Properties predicted by machine learning for possibly hypothetical materials (not calculations):

Task: estimate the ML-DFT-r2SCAN result for antimony dissolved at low concentration in aluminum (Al).
Answer: solution energy relative to the elemental solute 1.4 eV

Q: What does ML-RPBE give for a (110)-oriented surface of Tm-Fe-Pt compound TmFePt₆ (P4/mmm)?
A: The ΔE_H (RPBE) is -0.6 eV.

Task: estimate the ML-r²SCAN+rVV10 result for Os(0001) on CeO2(110) (fluorite structure) (remark: this method failed a lab check).
Answer: interface separation energy 1.7 J m-2

Task: estimate the ML-DFT-r2SCAN result for CaMg2Ga2 (I4/mmm).
Answer: room-temperature resistivity 15 μΩ cm

Task: estimate the ML-DFT-r2SCAN result for MgSnAsP (Cc) (at 300 K).
Answer: κL (isotopically pure) 14 W/(m K)

Q: What does ML-r²SCAN+rVV10 with HSE06 band edges give for a V_As center in Si₃BAs₅ (R3) (remark: further charges may be stable)?
A: The donor level (+1/0) above Ev is 0.2 eV.

Task: estimate the ML-DFT-r2SCAN result for LiHf₂Fe₄Ni₂Pt₃ (Cm).
Answer: E_f -0.4 eV/atom

Q: What does ML-DFT (LDA) give for W3SiN5 (P63/mcm)?
A: The estimated band-gap energy is 0.0 eV.